Machine-learning estimates, not calculations

Calculations on the Fm-3m CaO(100)/P63mc AlN(10-10) interface with ML-r²SCAN+rVV10 yield an interface separation energy of 1.4 J/m^2.